Estimates, from a fitted model

Columns: ML-estimated coefficient of thermal conductivity [W/(cm K)]; ML-estimated Debye temperature θ_D [K]; ML-estimated polycrystalline Young's modulus [GPa]; ML-estimated bulk modulus [GPa]; ML-estimated linear expansion coefficient [10⁻⁶/K]
zinc chromate (ZnCrO4) is 0.035, 435, 100, 77, 10.3
KZr10Si6Sb2P2 is 0.09, 390, 180, 114, 9.8
Fe2AuGe is 0.12, 247, 110, 146, 14.2
La6YW3ClO19 is 0.019, 353, 130, 115, 8.8
Hf5GaSb3 is 0.08, 267, 170, 123, 9.9
ErBi3Te3S3 is 0.0062, 175, 49, 42.8, 14.7
Hg0.87Ge0.13Se is 0.0048, 143, 39, 46.2, 10.8
CdGeS2 (I-42d) is 0.015, 234, 50, 41.6, 11.9
ZnCS3 is 0.017, 267, 38, 29.1, 15.8
IrN3 is 0.56, 471, 300, 203, 5.4
Zr2Co12P7 (P-6) is 0.040, 482, 260, 202, 11.2
DyMn2P11 is 0.045, 527, 180, 98, 8.9
Mn0.06Sn0.94Te is 0.024, 195, 57, 37.8, 18.4
NbTe5 is 0.12, 159, 43, 34.8, 15.0
SrZrSe3 is 0.009, 241, 71, 61, 14.0
Cs4Pb0.97Pd0.03Cl6 is 0.0031, 123, 16, 12.1, 36.7
ScSBr is 0.040, 240, 45, 25.5, 17.0
CsTa(PO4)2 is 0.026, 306, 64, 30.2, 12.6
SrDyPbS3F is 0.010, 251, 80, 58, 14.9
Ti0.4Sn0.6O2 is 0.16, 623, 270, 199, 5.2
platinum monobromide (PtBr) is 0.09, 128, 30, 29.7, 24.3
In0.85Cr0.15F3 is 0.024, 300, 58, 35.3, 19.8
Zn0.77Cd0.23Te is 0.034, 206, 55, 47.3, 7.9
RbAl3Te8O21 is 0.015, 301, 73, 43.2, 14.1